Output of a DFT surrogate for real and hypothetical materials

* Tl2TiGe3O9 [P63/m]: ML-r2SCAN, quasi-harmonic to first order mean linear thermal expansion coefficient at 300 K from r2SCAN 7 ×10⁻⁶ K⁻¹
* CaRh$_6$Si$_3$As [P$\bar{6}$m2, #187]: ML-r2SCAN, quasi-harmonic to first order mean linear thermal expansion coefficient at 300 K from r2SCAN 9 ×10⁻⁶ K⁻¹
* BaSbTe$_3$ [P2$_1$/m, #11]: ML-r2SCAN, quasi-harmonic to first order mean linear thermal expansion coefficient at 300 K from r2SCAN 20 ×10⁻⁶ K⁻¹
* MgInSi [I4/mmm, #139]: ML-r2SCAN direction-averaged coefficient of linear thermal expansion (CLTE) at 300 K 19 ×10⁻⁶ K⁻¹